Please note that all values here are machine-learned estimates of the indicated method's results, not actual calculations or measurements. Some random noise has been added.

As for Cu(111) deposited over Al at an areal density of 7.8 nm^-2 on N-ended TaN(10-12) (tungsten carbide structure) (remark: this method has passed no lab check, and failed one on pairs that react), the work of adhesion (energy per area to part the interface into relaxed surfaces, leaving the impurity where the energy is lower) with estimated r2SCAN+rVV10 comes out at 2.6 J/m².
Using estimated r2SCAN, we find that the segregation energy (negative when the best interface site is more stable than a site inside the semiconductor) for substitutional In on the Si site at an interface site in the Os (hcp)/Si(001) stack (remark: an idealized interface) is about -2.10 eV.
We consider a defect pair in fluorite CeO2 with a vacancy on the Ce sublattice next to substitutional Mg on the Ce site, for which the estimated HSE06 binding energy (neutral pair relative to its separate neutral parts, positive if bound) is -0.5 eV.
Our estimated r2SCAN estimate of the minimum segregation energy (interface minus semiconductor interior, at the most favourable site) for Sb occupying one Si site at the junction of Rh2Si (Co2Si type) and Si(110) (remark: an idealized interface) is -1.26 eV.
Property: best-site segregation energy; system: substitutional Al at the junction of HfGe and SiGe(001) (remark: an idealized interface); estimated r2SCAN value: -0.14 eV.
Estimated r2SCAN predicts the relaxed work of separation for the Ru(0001)/rock salt-type ZrC(110) junction incorporating 4.8 atoms of H per square nanometre (remark: not checked against measurements) to be 3.1 J/m².
Here the pair binding energy (neutral charge states, negative if unbound) for the 1NN complex of one N atom in place of a host S atom with interstitial Al in WS2 (P63/mmc) is given by estimated HSE06 as 2.5 eV.
According to estimated HSE06, the pair binding strength (energy by which the neutral pair lies below its separate neutral constituents) for a complex of a single Al interstitial and a single Ni atom replacing Ti at nearest-neighbour separation in tetragonal SrTiO3 equals 6.81 eV.
In estimated HSE06, the binding energy (separated minus paired, all defects neutral) associated with the 1NN complex of H substituting for Si with substitutional O on the Si site in SiGe, ordered as zinc blende (the real alloy is random) is about 1.5 eV.
With the estimated HSE06 functional, the pairwise binding energy for substitutional Ag on the Ga site in the first coordination shell of an extra N atom between lattice sites in In0.5Ga0.5As, with In and Ga in alternate (001) planes (the real alloy is mostly random) (remark: all defects neutral) works out to about 0.6 eV.
Entry for the Pt3Sn(111)/O-ended delafossite-type PdCoO2(0001) interface with a sheet density of 3.4e14 O atoms per cm² (remark: this method has passed no lab check, and failed one on pairs that react): estimated r2SCAN+rVV10 work of separation (relaxed separated slabs minus the joined interface, per unit area, with the impurity on its preferred side) = 2.08 J/m².
